Estimates, from a fitted model

# ML-estimated elastic constant C11 [GPa]; ML-estimated volume per atom [Å³]; ML-estimated formation enthalpy [eV/atom]
SrIr2As2: 187 19.8 -0.67
In0.01Cs0.99I (Pm-3m): 25.5 48 -1.80
AlIn0.7Ga0.3As2 (F-43m): 105 24 -0.46
Mg3Al2Ge3O12: 273 9.9 -2.75
HfVMo (Im-3m): 233 17.2 -0.13
HoB2CAu2: 260 13.5 -0.35
SrYbO: 86 24 -2.25
Cu0.96Au0.04: 175 12.0 -0.01
Ta0.74Fe0.26: 374 16.2 -0.07
YbMn2B2N: 324 10.6 -0.79
Sr(LiO)2 (P-3m1): 159 12.0 -2.45
Mo5GeB2: 460 12.7 -0.36
Co5SnB2: 304 10.5 -0.22
Ti0.85Ca0.15Pd3: 254 14.9 -0.62
TaCo (Pm-3m): 300 14.3 -0.23
LiEu4Al12: 114 21 -0.36